Machine-learning estimates, not calculations

We ran estimated r²SCAN+rVV10 on Pnnm OsP2(101) on Pm-3m BaZrO3(100) and found that its work of separation is 1.55 J/m².